Properties predicted by machine learning for known or invented materials (not simulated directly):

[ML-r2SCAN+rVV10] La3V3S13O [Fddd]: estimated least direct gap = 0.97 eV
[ML-r2SCAN+rVV10] Sr(111) coating on MoSi-terminated Mo5Si3(110) (W5Si3 structure): spacing = 2.34 Å